Surrogate-model predictions

- AgInSe2(101)/CaTe(100) junction: ML-r2SCAN+rVV10 interfacial work of separation 0.4 J/m^2
- Pa(110)/W5Si3(101) junction: ML-r2SCAN+rVV10 interfacial work of separation 4.2 J/m^2
- Fe3Al(100)/cubic PbTiO3(110) junction: ML-r2SCAN+rVV10 (remark: this method failed a lab check: work of separation) interfacial work of separation 2.3 J/m^2
- Au(110)/Ba2CaWO6(101) junction: ML-r2SCAN+rVV10 (remark: this method failed a lab check: work of separation) interfacial work of separation 0.9 J/m^2
- I-42d MgGeAs2(110) on I4/mmm Ba2ZnN2(001): ML-r2SCAN+rVV10 interfacial work of separation 0.7 J/m^2
- HfB12(111)/Al(111) junction: ML-r2SCAN+rVV10 interfacial work of separation 3.3 J/m^2
- CaAgP(10-10)/cubic GeTe(100) junction: ML-r2SCAN+rVV10 interfacial work of separation 1.2 J/m^2
- Sr(10-10)/NbAu2(10-10) junction: ML-r2SCAN+rVV10 interfacial work of separation 2.7 J/m^2
- YSi(111)/Pd4Se(110) junction: ML-r2SCAN+rVV10 interfacial work of separation 3.7 J/m^2
- AlB2-type YSi2(10-10)/Os(0001) junction: ML-r2SCAN+rVV10 interfacial work of separation 3.9 J/m^2
- NaI(100)/KZnF3(100) junction: ML-r2SCAN+rVV10 interfacial work of separation 0.4 J/m^2
- Pd(111) on MoO3(100) (molybdite structure): ML-r2SCAN+rVV10 (remark: this method failed a lab check: a work of adhesion's change between two substrates) interfacial work of separation 0.9 J/m^2
- LaH2(111)/4H SiC(0001)B junction: ML-r2SCAN+rVV10 (remark: this method failed a lab check: work of separation) interfacial work of separation 3.1 J/m^2
- Fd-3m TiW(100) [bcc (100)] on Pnnm PtO2(010): ML-r2SCAN+rVV10 (remark: this method failed a lab check: work of separation) interfacial work of separation 5.8 J/m^2
- As2Te3(001)/SrF2(111) junction: ML-r2SCAN+rVV10 interfacial work of separation 0.2 J/m^2
- Y3Ge5(011)/RuAs2(010) junction: ML-r2SCAN+rVV10 (remark: this method failed a lab check: work of separation) interfacial work of separation 1.9 J/m^2